Estimates, from a fitted model

Columns: ML-estimated band-gap energy [eV]; ML-estimated melting temperature [K]; ML-estimated zero-frequency dielectric constant; ML-estimated room-temperature thermal conductivity [W/(m K)]; ML-estimated volume per atom [Å³]
Cu₃NbS₃.₅Se₀.₅ (P-43m), 2.47, 1375, 6.4, 2.94, 20
SrK₂Sb₂O₇, 3.42, 1522, 12, 2.41, 14.8
Ca₃CeP₃, 1.01, 1842, 22, 2.22, 25
MoSr₃O₆, 2.84, 2267, 21, 1.93, 14.6
BaSr2V2O8, 3.72, 1906, 15, 1.90, 14.7
GaBTe3, 1.16, 954, 12, 2.05, 27
InSmMg₂Se₅, 2.11, 1384, 16, 1.08, 25
Mo₂Rb₂Se₂O₁₁, 3.29, 905, 13, 1.24, 16.1
CsSr0.9Eu0.1AsS4, 2.21, 1020, 9, 0.87, 29
Ta6Bi2BrClO17, 3.17, 1664, 56, 1.39, 14.1
Ga₂.₇B₀.₃SbP₂ (F-43m), 1.45, 1220, 13, 7.6, 22
EuP0.92O0.08S3 (Pnma), 2.30, 1183, 9, 1.42, 24
Mg₂Si₀.₉₈C₀.₀₂O₄ (Pnma), 8.41, 2107, 7.0, 6.2, 10.3
Cu₂GeS₂Se (Cc), 1.40, 1019, 13, 1.48, 19.5
WCs₂F₆, 2.42, 891, 6.5, 1.39, 19.5
La2Zn0.92Hg0.08S4, 2.72, 1657, 18, 1.25, 23
K2CuCl1.1Br2.9, 1.71, 666, 6.1, 0.96, 30
K3Al3Sn0.14Ge6.86Se20, 2.35, 929, 11, 0.69, 27
Ag₃Gd₂KSe₅, 1.68, 1320, 16, 0.65, 25
Cd6Ba3Hg2Ag6Te14, 1.05, 1080, 17, 0.321, 30
SrMgCaN₂, 2.64, 1571, 18, 3.30, 16.7
Rh₂BaO₄, 1.76, 1730, 13, 4.47, 13.7
K2Sm4In2SnS12, 2.33, 1370, 15, 1.03, 25
Sr2BeP2, 1.67, 1639, 15, 2.56, 24
S₀.₃Sn₀.₇Ge₇, 0.56, 833, 20, 3.40, 23
PbCu₅S₆O₂₄, 2.72, 905, 8, 2.35, 12.1
HfS0.9Se1.1 (P-3m1), 1.49, 1672, 28, 5.8, 24
InO₆SbSc₂, 3.44, 1721, 20, 2.49, 12.8
FeAs3, 0.23, 1186, 32, 6.1, 16.8
Rb₁.₉Tl₀.₁Cr₄O₁₃, 1.73, 704, 7.6, 1.63, 16.6
EuLi2SnS4, 2.25, 1270, 11, 1.90, 22
SrS0.25Te0.75, 3.54, 2079, 10, 3.50, 34